## Na₂Th(BO₃)₂ [R3̄]
ML-r2SCAN shifted to the HSE06 gap results
n⊥c (λ = 589 nm): 1.69

## intermetallic Rb₄HgBi₂ [R3̄m]
ML-r2SCAN+rVV10 shifted to the HSE06 gap results
n⊥c (λ = 589 nm): 2.63

## calcium zinc iron oxide Ca₃ZnFe₂O₁₂ [I4₁/amd]
ML-r2SCAN+U shifted to the HSE06 gap results
n⊥c (λ = 589 nm): 2.37

## chromium niobium oxide CrNbO₄ [I4₁md]
ML-r2SCAN+U shifted to the HSE06 gap results
n⊥c (λ = 589 nm): 2.37

## Mn2RhO4 [P4122]
ML-r2SCAN shifted to the HSE06 gap results
n⊥c (λ = 589 nm): 2.88

## strontium calcium phosphide SrCa₂P₂ [P3̄m1]
ML-r2SCAN+rVV10 shifted to the HSE06 gap results
n⊥c (λ = 589 nm): 2.74

## Cu3SeO3Br [R3m]
ML-r2SCAN shifted to the HSE06 gap results
n⊥c (λ = 589 nm): 2.60

## magnesium cadmium sulfide Mg₂CdS₃ [P3̄m1]
ML-r2SCAN+rVV10 shifted to the HSE06 gap results
n⊥c (λ = 589 nm): 2.47